Estimated by a model fitted to DFT

ML-predicted r2SCAN+rVV10 run on orthorhombic Cr3C2 (001)/monoclinic ZrSe3 (001) interface (remark: this method failed a lab check: work of separation) finished: work of separation = 2.08 J/m²
ML-predicted r2SCAN+rVV10 run on rhombohedral LiPb (10-11)/hexagonal Er (10-11) interface finished: work of separation = 2.11 J/m²
ML-predicted r2SCAN+rVV10 run on tetragonal Sr2TiO4 (001)/orthorhombic As2O5 (100) interface finished: work of separation = 1.52 J/m²
ML-predicted r2SCAN+rVV10 run on I4/mcm Ta2Si(101) on P-6m2 ZrTe(10-10) finished: work of separation = 1.51 J/m²
ML-predicted r2SCAN+rVV10 run on cubic LaCd (100)/rhombohedral RbSmS2 (11-20) interface (remark: this method failed a lab check: work of separation) finished: work of separation = 1.41 J/m²
ML-predicted r2SCAN+rVV10 run on orthorhombic BaTiO3 (100)/orthorhombic BaCu2S2 (100) interface finished: work of separation = 1.34 J/m²
ML-predicted r2SCAN+rVV10 run on TiN (001)/lithiophosphate-type Li3PO4 (010) (remark: this method failed a lab check: a work of adhesion's change between two substrates) finished: work of separation = 0.69 J/m²
ML-predicted r2SCAN+rVV10 run on hexagonal Be (10-10)/cubic Mg2Sn (110) interface (remark: this method failed a lab check: work of separation) finished: work of separation = 1.63 J/m²
ML-predicted r2SCAN+rVV10 run on cubic Nb (100)/SiO2 (101) [I-42d] interface (remark: this method failed a lab check: work of separation) finished: work of separation = 2.65 J/m²
ML-predicted r2SCAN+rVV10 run on hexagonal Cd (10-10)/rhombohedral CuInO2 (11-20) interface (remark: this method failed a lab check: work of separation) finished: work of separation = 1.24 J/m²
ML-predicted r2SCAN+rVV10 run on tetragonal NbRu (110)/tetragonal K2PdCl4 (111) interface (remark: this method failed a lab check: work of separation) finished: work of separation = 1.92 J/m²
ML-predicted r2SCAN+rVV10 run on HfO2 (001) [Pbca]/tetragonal ZrO2 (001) interface finished: work of separation = 3.49 J/m²
ML-predicted r2SCAN+rVV10 run on Pm-3m NbO(100) on Fd-3m YRh2(100) finished: work of separation = 3.53 J/m²
ML-predicted r2SCAN+rVV10 run on rhombohedral Ni3Se2 (01-12)/cubic SrTl (100) interface finished: work of separation = 1.88 J/m²
ML-predicted r2SCAN+rVV10 run on cubic ZrRh3 (110)/orthorhombic GdGaO3 (100) interface (remark: this method failed a lab check: work of separation) finished: work of separation = 2.4 J/m²
ML-predicted r2SCAN+rVV10 run on P63/mmc Cd(10-10) on Pnma GeSe(100) (remark: this method failed a lab check: work of separation) finished: work of separation = 0.59 J/m²
ML-predicted r2SCAN+rVV10 run on R-3 MgTiO3(0001) on Immm CsS(010) finished: work of separation = 0.86 J/m²
ML-predicted r2SCAN+rVV10 run on cubic Cu3TaTe4 (110)/monoclinic As2Se3 (010) interface finished: work of separation = 0.4 J/m²
ML-predicted r2SCAN+rVV10 run on Cmcm Nb2B3(010) on I4/mmm HfH2(101) finished: work of separation = 3.08 J/m²
ML-predicted r2SCAN+rVV10 run on hexagonal Os (10-10)/cubic K2S (111) interface (remark: this method failed a lab check: work of separation) finished: work of separation = 0.94 J/m²
ML-predicted r2SCAN+rVV10 run on I4/mcm Pt3Ge(112) on Pm-3m NbIr3(100) finished: work of separation = 4.53 J/m²
ML-predicted r2SCAN+rVV10 run on cubic VRh3 (111)/cubic Cu (111) interface finished: work of separation = 3.88 J/m²
ML-predicted r2SCAN+rVV10 run on hexagonal YSF (0001)/cubic CaSe (100) interface finished: work of separation = 0.87 J/m²
ML-predicted r2SCAN+rVV10 run on Pm-3m TmTl(110) on Pnma GdAlO3(110) (remark: this method failed a lab check: work of separation) finished: work of separation = 1.85 J/m²